According to ML-r2SCAN, the (210) V3Mo surface (Fm-3m) has an electron work function of 4.07 eV.
At the ML-r2SCAN level, In3Ni2Sn3Pd4Rh2 (I-42m) shows an ωp of 4.96 eV.